Neural-network predictions for possibly hypothetical materials (not simulated directly)

Task: estimate the ML-r2SCAN result for Sc2RuCd (P4/mmm).
Answer: plasma frequency 4.64 eV

Q: What does ML-r²SCAN+rVV10 give for NiMn₂Se₃ (P2₁/m)?
A: The plasma frequency is 1.91 eV.

Task: estimate the ML-r2SCAN result for Ca₂Pd₄Zn₃As (P4̄m2).
Answer: plasma frequency 3.94 eV

Q: What does ML-r2SCAN give for SrNiGe (P6₃/mmc)?
A: The plasma frequency is 4.59 eV.

Q: What does ML-r2SCAN give for TiAs (P63/mmc)?
A: The plasma frequency is 2.87 eV.

Q: What does ML-r²SCAN, from the Fermi surface give for Zn₅Ga₅CoPt₃ (P4/mmm)?
A: The mean plasma frequency is 5.46 eV.

Q: What does ML-r²SCAN+rVV10 give for Pb₂InGaTe₅ (I4/mmm)?
A: The plasma frequency is 1.23 eV.

Q: What does ML-r2SCAN give for Sc₄TaC₄ (R3̄m)?
A: The plasma frequency is 2.47 eV.

Task: estimate the ML-r2SCAN result for Sc₇HfZr₄ (P2/m).
Answer: plasma frequency 2.18 eV

Task: estimate the ML-r2SCAN result for AlRh₃Ir₁₂ (P4/mmm).
Answer: plasma frequency 5.82 eV

Q: What does ML-r2SCAN give for Y₁₀Pt₅Sn (P4/nbm)?
A: The plasma frequency is 1.74 eV.

Task: estimate the ML-r2SCAN result for BaSr₃Ca₄₀Mg₈ (Fmmm).
Answer: plasma frequency 2.43 eV

Task: estimate the ML-r2SCAN result for HfZnSb₂ (Amm2).
Answer: plasma frequency 4.48 eV

Q: What does ML-r2SCAN give for Al₂AgIn₈ (P4/mmm)?
A: The plasma frequency is 7.48 eV.

Task: estimate the ML-r²SCAN+rVV10 result for Sr₄CuSe₃ (Pmmm).
Answer: plasma frequency 1.91 eV

Task: estimate the ML-r2SCAN result for CaZrAl₂Ga₂Cu₂ (P6₃/mmc).
Answer: plasma frequency 3.74 eV

Task: estimate the ML-r2SCAN result for NbGa2Cu12PdPt4Au3 (P4/mmm).
Answer: plasma frequency 4.36 eV

Task: estimate the ML-r2SCAN result for Y₆MnBi₂ (P6̄2m).
Answer: plasma frequency 1.56 eV

Q: What does ML-r2SCAN give for Ca12Ni6In (Im-3)?
A: The plasma frequency is 2.09 eV.

Task: estimate the ML model of the bands' velocities (r²SCAN, with PBEsol's spin-orbit correction) result for SrAu2Ga2 (P4/nmm).
Answer: plasma energy in r2SCAN 4.96 eV

Q: What does ML-r²SCAN, from the Fermi surface give for Ti3Zn3TcPd5Rh3 (C2)?
A: The mean plasma frequency is 2.53 eV.

Task: estimate the ML-r2SCAN result for Zr₄NiCoP₂ (R3̄m).
Answer: plasma frequency 2.42 eV

Task: estimate the ML-r2SCAN result for Zr3Pt2CuAl3 (P-62m).
Answer: plasma frequency 2.92 eV

Task: estimate the ML-r2SCAN result for La₂C₂S (C2/c).
Answer: plasma frequency 2.15 eV